A fitted model's guesses for materials that may not exist (not first-principles results)

We ran ML-r²SCAN on orthorhombic Ho3ReO7 in No. 20 (remark: without LO-TO splitting) and found that its highest phonon wavenumber at q = 0 (without LO–TO splitting) is 834 cm^-1.

We ran ML-r2SCAN+rVV10 with HSE06 band edges on YVO4 (110) (I41/amd) on GaAs (110) (F-43m) and found that its valence band offset of the film with respect to the substrate is -3.95 eV.

When monoclinic Ba2Sc2O2Te3 in No. 12 is calculated with ML-r2SCAN+rVV10, quasi-harmonic to first order, the mean linear thermal expansion coefficient at 300 K from r2SCAN is 13.3 ppm/K.

We ran ML-r2SCAN+rVV10 with HSE06 band edges on Pm-3m NiAl(110) on P-3m1 MgCl2(0001) (remark: this method failed a lab check) and found that its electron Schottky barrier is 2.70 eV.